Neither calculated nor measured, every value below is a machine-learned model's estimate of what the named method would find. Some random noise has been added.

If you need the relaxed interfacial work of separation for the Al(001)-on-B-ended AlB2(0001) (aluminium diboride structure) interface carrying 3.2 atoms/nm² of O (remark: this method has passed no lab check, and failed one on pairs that react), surrogate r2SCAN+rVV10 gives 2.70 J/m2.
Within surrogate r2SCAN, the separation energy per unit area (after relaxation, impurity kept on the side that minimizes the energy) for rock salt-type TaC(110) covered first with 5.9 atoms of N per square nanometre and then with Cr(110) (remark: not checked against measurements) comes to 3.4 J/m2.
The predicted relaxed work of separation for Hf-ended SrHfO3(101) (orthorhombic perovskite structure) coated with V(110), with Ti at an areal density of 9.0 nm^-2 at the boundary (remark: not checked against measurements), using surrogate r2SCAN, is 1.9 J/m².
Modelling the Ir(111)/Al-ended 312 MAX-type Ti3AlC2(0001) boundary decorated with a sheet density of 7.0e14 H atoms per cm² (remark: this method has passed no lab check, and failed one on pairs that react) with surrogate r2SCAN+rVV10, one finds that the work of separation (relaxed separated slabs minus the joined interface, per unit area, with the impurity on its preferred side) is 3.5 J/m2.
We consider W(110) on wurtzite-type ZnO(10-10) with Cl at 0.43 monolayer coverage between them (remark: not checked against measurements), for which the surrogate r2SCAN relaxed work of separation (impurity left on the energetically preferred surface) is 0.2 J/m2.
Within the surrogate r2SCAN approximation, the impurity-modified work of separation for Pd(111) in contact with baddeleyite-type ZrO2(111) across an interface containing C at 3/4 monolayer coverage (remark: not checked against measurements) takes the value 0.6 J/m².
Surrogate r2SCAN+rVV10 predicts the relaxed work of adhesion for the Pt(001)/scheelite-type SrMoO4(112) interface after the addition of F at an areal density of 3.7 nm^-2 (remark: this method failed a lab check: a work of adhesion's change between two substrates) to be 0.9 J/m².
If you need the relaxed separation energy per unit area for the Nb(110)/Si-ended X1 oxyorthosilicate-type La2SiO5(010) interface after the addition of 4.8e14 C atoms per square centimetre (remark: not checked against measurements), surrogate r2SCAN gives 0.6 J/m².
For an interface holding N at a dose of 1.1e15 cm^-2 between Al(111) and rutile-type MgF2(110) (remark: this method failed a lab check: a work of adhesion's change between two substrates), surrogate r2SCAN+rVV10 gives the relaxed separation work as about 1.18 J/m².
Here the relaxed separation work for RuAl(110) on MoB2(10-14) (rhombohedral MoB2 structure) with 12.8 atoms/nm² of Ti trapped beneath the film (remark: this method has passed no lab check, and failed one on pairs that react) is given by surrogate r2SCAN+rVV10 as about 5.2 J/m2.
Next is the interface between Mo(110) and FeSi-type CoSi(110) containing 0.58 ML of S (remark: not checked against measurements), where surrogate r2SCAN puts the work of separation after relaxation at 0.27 J/m².
Property: relaxed separation energy per unit area; system: an overlayer of Na(110) on TaN-ended ε-TaN-type TaN(0001) with Cl at a dose of 1.1e15 cm^-2 at the buried interface (remark: not checked against measurements); surrogate r2SCAN value: about 1.25 J/m².
As for Y(0001) bonded to rock salt-type MgO(001) with O at 11.4 atoms per nm² in between (remark: this method failed a lab check: a work of adhesion's change between two substrates), the film-substrate work of separation (including relaxation, with the impurity remaining on the surface where it is more stable) with surrogate r2SCAN+rVV10 comes out at 1.05 J/m2.
Method: surrogate r2SCAN+rVV10; property: work of adhesion (energy per area to part the interface into relaxed surfaces, leaving the impurity where the energy is lower); structure: Ta(110) deposited over 2.8e14 atoms/cm² of N on ZrO2-ended BaZrO3(001) (cubic perovskite structure) (remark: this method failed a lab check: a work of adhesion's change between two substrates); value: 1.73 J/m2.
Evaluating the relaxed adhesion energy (work per area to split the interface, minimized over which surface keeps the impurity) for the Cr(110)/orthorhombic perovskite-type LaScO3(100) junction incorporating a sheet density of 2.2e14 O atoms per cm² (remark: this method failed a lab check: a work of adhesion's change between two substrates) with surrogate r2SCAN+rVV10 gives 2.2 J/m2.
With the surrogate r2SCAN functional, the relaxed work of adhesion for an overlayer of Fe(110) on Co-ended FeSi-type CoSi(111) with H at a dose of 4.5e14 cm^-2 at the buried interface (remark: not checked against measurements) works out to about 4.4 J/m².
